Machine-learning estimates for possibly hypothetical materials.

When MgZnGePtN4 [P4/m] is calculated with ML-r2SCAN, the electron effective mass is 0.53 electron masses.
When orthorhombic ScPrSiO5 [F222] is calculated with ML-r2SCAN, the electron effective mass is 1.66 electron masses.
When monoclinic La3O3Se [C2/m] is calculated with ML-r2SCAN, the electron effective mass is 1.43 electron masses.
When Tl2HgReCl8 [P-1] is calculated with ML-r2SCAN+rVV10, the electron effective mass is 7.6 electron masses.
We ran ML-r2SCAN+U on trigonal BUP2O8 [P-3m1] and found that its electron effective mass is 3.9 electron masses.
We ran ML-r2SCAN on triclinic In3Cd2Al3Ce2F30 [P-1] and found that its electron effective mass is 48 electron masses.
We ran ML-r2SCAN on triclinic RbBrTeO3F4 [P-1] and found that its electron effective mass is 2.51 electron masses.
When cubic IrTiAs [F-43m] is calculated with ML-r2SCAN, the electron effective mass is 0.33 electron masses.